Estimates for ideal, clean interfaces

{"compound": "Pd3S (111) [Cmcm]/silicon nitride (10-10) [P63/m] interface", "method": "estimated r²SCAN+rVV10", "remark": "this method failed a lab check: work of separation", "work of separation W_sep [J/m2]": 2.4}
{"compound": "Pnma Cs2S(100) on Cmcm NaAlF4(010)", "method": "estimated r²SCAN+rVV10", "work of separation W_sep [J/m2]": 0.3}
{"compound": "trinickel phosphide (110) [I-4]/dihafnium silicide (001) [I4/mcm] interface", "method": "estimated r²SCAN+rVV10", "work of separation W_sep [J/m2]": 4.2}
{"compound": "P63/mmc TaS2(0001) on I41/amd LuPO4(100)", "method": "estimated r²SCAN+rVV10", "remark": "this method failed a lab check: work of separation", "work of separation W_sep [J/m2]": 0.3}
{"compound": "YPt3 (100) [Pm-3m]/cadmium sulfide (110) [F-43m] interface", "method": "estimated r²SCAN+rVV10", "remark": "this method failed a lab check: work of separation", "work of separation W_sep [J/m2]": 1.7}
{"compound": "niobium (110) [Im-3m]/Rb2PtC2 (10-10) [P-3m1] interface", "method": "estimated r²SCAN+rVV10", "remark": "this method failed a lab check: work of separation", "work of separation W_sep [J/m2]": 0.4}
{"compound": "tetrairon nitride (100) [Pm-3m]/magnesium telluride (10-10) [P63mc] interface", "method": "estimated r²SCAN+rVV10", "remark": "this method failed a lab check: work of separation", "work of separation W_sep [J/m2]": 1.3}
{"compound": "nickel monoaluminide (111) [Pm-3m]/palladium thiophosphate (0001) [P-3m1] interface", "method": "estimated r²SCAN+rVV10", "remark": "this method failed a lab check: work of separation", "work of separation W_sep [J/m2]": 0.9}
{"compound": "RuAl2 (001) [Fddd]/Cs2Se3 (110) [Cmc21] interface", "method": "estimated r²SCAN+rVV10", "work of separation W_sep [J/m2]": 0.9}
{"compound": "nickel (110) [Fm-3m]/dinickel silicide (100) [Pnma] interface", "method": "estimated r²SCAN+rVV10", "work of separation W_sep [J/m2]": 4.7}
{"compound": "Ru2Si (010) [Pnma]/Sr2GeSe4 (010) [Ama2] interface", "method": "estimated r²SCAN+rVV10", "remark": "this method failed a lab check: work of separation", "work of separation W_sep [J/m2]": 1.3}
{"compound": "4H silicon carbide (0001)B/cesium hexafluorogermanate (111) [Fm-3m] interface", "method": "estimated r²SCAN+rVV10", "work of separation W_sep [J/m2]": 0.8}
{"compound": "platinum (111)–ditungsten carbide (111) interface", "method": "estimated r²SCAN+rVV10", "remark": "this method has passed no lab check, and failed one on pairs that react", "work of separation W_sep [J/m2]": 4.3}
{"compound": "tungsten disilicide (001) [I4/mmm]/BaAgP (10-10) [P63/mmc] interface", "method": "estimated r²SCAN+rVV10", "remark": "this method failed a lab check: work of separation", "work of separation W_sep [J/m2]": 1.3}
{"compound": "TaRu (110) [P4/mmm]/cadmium telluride (100) [F-43m] interface", "method": "estimated r²SCAN+rVV10", "remark": "this method failed a lab check: work of separation", "work of separation W_sep [J/m2]": 2}
{"compound": "copper (110) [Fm-3m]/diiron boride (211) [I4/mcm] interface", "method": "estimated r²SCAN+rVV10", "work of separation W_sep [J/m2]": 3.3}